Estimated by a model fitted to DFT

In on Al's site next to Li on Al's site in wurtzite AlN (P63mc) was studied in ML-HSE06 (remark: shallow levels aren't counted), where its acceptor level (1-/0) above E<sub>v</sub> equals 1.13 eV.